These calculated values have been blurred a little, so none is exact

wurtzite GaN (P63mc), Mn on Ga's site next to O on N's site
functional: approximate HSE06 hybrid DFT
Eb (> 0 is attractive) for Mn_{Ga}^{•} + O_{N}^{•} -> (Mn_{Ga}–O_{N})^{••}: -0.01 eV

m-HfO2, (Zr_{Hf}–Nb_{Hf}) defect complex
functional: approximate HSE06 hybrid DFT
Eb (> 0 is attractive) for EF = Ev + Eg/2: -0.23 eV

corundum (Al2O3), (Y_{Al}–La_{Al}) defect complex
functional: approximate HSE06 hybrid DFT
remark: some electrons of La_Al–Y_Al(-2) may be the host's own
Eb (> 0 is attractive) for La_{Al}^{×} + Y_{Al}^{×} + 2 e⁻ -> (La_{Al}–Y_{Al})′′: 0.89 eV

2H-WS2 (P63/mmc), (H_{i}–Cl_{S}) defect complex
functional: approximate HSE06 hybrid DFT
Eb (> 0 is attractive) for Cl_{S}^{×} + H_{i}^{×} -> (Cl_{S}–H_{i})^{×}: 1.18 eV

MgO (Fm-3m), Al on Mg's site next to B on Mg's site
functional: approximate HSE06 hybrid DFT
remark: Al_Mg–B_Mg(-1) has rearranged away from the named sites; Al_Mg–B_Mg(-3) can rearrange into a lower defect; Al_Mg–B_Mg(-3) has rearranged away from the named sites; the host may rearrange around Al_Mg–B_Mg(-3); some electrons of Al_Mg–B_Mg(-3) may be the host's own; Al_Mg–B_Mg can rearrange into a lower defect
transition level (−/3−) above Ev: 6.3 eV

wurtzite AlN (P63mc), (Va_{N}–Si_{Al}) defect complex
functional: approximate HSE06 hybrid DFT
Eb (> 0 is attractive) for Si_{Al}^{•} + Va_{N}^{•} -> (Si_{Al}–Va_{N})^{••}: -1.04 eV

SnO (P4/nmm), ruthenium interstitial migration, tetragonal, +1 charge state, unpaired electrons: 1
functional: approximate r2SCAN meta-GGA
remark: The search reached its limit of time before it had tried every likely hop, so a lower path is likelier than usual
migration barrier within the (0 0 1) plane: 1.26 eV

Si (Fd-3m), diffusion of silicon-site nitrogen via silicon vacancies, diamond-cubic, -1 charge state, unpaired electrons: 2
functional: approximate r2SCAN meta-GGA
3D migration barrier: 2.45 eV

ZnO (P63mc), diffusion of zinc-site calcium via zinc vacancies, wurtzite, -2 charge state
functional: approximate r2SCAN meta-GGA
migration barrier within the (0 0 1) plane: 1.1 eV

Co (P63/mmc), Sn migration by the vacancy mechanism, hcp, on Co's site, paired with a vacancy of Co
functional: approximate r2SCAN meta-GGA
3D migration barrier: 0.26 eV

HfZrO4 (Pc), N on O's site next to Sr on Hf's site, an ordered alloy
functional: approximate HSE06 hybrid DFT
Eb (> 0 is attractive) for N_{O}^{•} + Sr_{Hf}′′ -> (N_{O}–Sr_{Hf})′: 0.69 eV

monoclinic ZrO2 (P21/c), (Y_{Zr}–N_{O}) defect complex
functional: approximate HSE06 hybrid DFT
remark: N_O–Y_Zr(+6) has rearranged away from the named sites; the host may rearrange around N_O–Y_Zr(+6); N_O–Y_Zr(+6) may not be converged; the host may rearrange around Y_Zr(+1)
Eb (> 0 is attractive) for N_{O}^{•••••} + Y_{Zr}^{•} -> (N_{O}–Y_{Zr})^{••••••}: 1.55 eV

GaSb (F-43m), Pt migration by the interstitial mechanism, zinc-blende, charge 0
functional: approximate r2SCAN meta-GGA
3D migration barrier: 0.19 eV

diamond-cubic Ge, (Va_{Ge}–B_{Ge}) defect complex
functional: approximate HSE06 hybrid DFT
Eb (> 0 is attractive) for B_{Ge}′ + Va_{Ge}^{×} -> (B_{Ge}–Va_{Ge})′: 0.03 eV

A-type La2O3, (Y_{La}–Al_{La}) defect complex
functional: approximate HSE06 hybrid DFT
Eb (> 0 is attractive) for neutral pair from neutral constituents: 0.07 eV

alpha-quartz SiO2 (P3221), Ga on Si's site next to interstitial H
functional: approximate HSE06 hybrid DFT
donor level (+/0) below Ec: 8.09 eV

bixbyite In2O3 (Ia-3), (O_{i}–O_{i}) defect complex
functional: approximate HSE06 hybrid DFT
Eb (> 0 is attractive) for O_{i}^{•} + O_{i}^{•} -> (O_{i}–O_{i})^{••}: -0.12 eV

SnO2 (P42/mnm), antimony interstitial migration, rutile, +5 charge state
functional: approximate r2SCAN meta-GGA
remark: In r2SCAN a form with the displaced host atom further from the guest, or the host further rearranged, lies up to 0.4 eV below the lowest compact form
migration barrier Em in the [0 0 1] direction: 2.09 eV

Si3N4 (P63/m), Cr migration by the interstitial mechanism, β-phase, charge +1, unpaired electrons: 5
functional: approximate HSE06 hybrid DFT
migration barrier Em in the [0 0 1] direction: 0.42 eV

Y2O3 (Ia-3), diffusion of oxygen-site fluorine via oxygen vacancies, bixbyite, +3 charge state
functional: approximate r2SCAN meta-GGA
remark: The guest and the vacancy have formal charges of one sign, so they may repel, and be kept together only by the definition
3D migration barrier: 1.26 eV

C (Fd-3m), O on C's site next to P on C's site
functional: approximate HSE06 hybrid DFT
Eb (> 0 is attractive) for O_{C}^{×} + P_{C}^{•} -> (O_{C}–P_{C})^{•}: 1.38 eV

SiC (P63mc), Ar migration by the interstitial mechanism, 4H, charge 0
functional: approximate r2SCAN meta-GGA
remark: At the highest saddle the closed shell isn't the lowest electronic state
migration barrier within the (0 0 1) plane: 2.12 eV

hafnon (HfSiO4), point defect Va_{Hf}
functional: approximate HSE06 hybrid DFT
transition level (0/2−) above Ev: 2.02 eV

Y3Al5O12 (Ia-3d), Co migration by the interstitial mechanism, garnet, charge 0, unpaired electrons: 1
functional: approximate r2SCAN meta-GGA
3D migration barrier: 0.12 eV

zinc blende Si0.5Ge0.5 (F-43m), (Va_{Ge}–P_{Ge}) defect complex, an ordered alloy
functional: approximate HSE06 hybrid DFT
remark: P_Ge–v_Ge(-1) can rearrange into a lower defect; the host may rearrange around P_Ge–v_Ge(-1); P_Ge–v_Ge can rearrange into a lower defect; v_Ge(-3) can rearrange into a lower defect
Eb (> 0 is attractive) for n-type limit, EF = Ec: 1.08 eV

2H-MoS2 (P63/mmc), (F_{S}–F_{S}) defect complex
functional: approximate HSE06 hybrid DFT
donor level (+/0) above Ev: 0.47 eV

CdTe (F-43m), H migration by the interstitial mechanism, zinc-blende, charge -1
functional: approximate r2SCAN meta-GGA
3D migration barrier: 0.37 eV

BN (F-43m), phosphorus interstitial migration, zinc-blende, +1 charge state
functional: approximate r2SCAN meta-GGA
remark: At the highest saddle the closed shell isn't the lowest electronic state
3D migration barrier: 4.3 eV

cubic ZnS, point defect H_{i}
functional: approximate HSE06 hybrid DFT
transition level (+/−) above Ev: 2.3 eV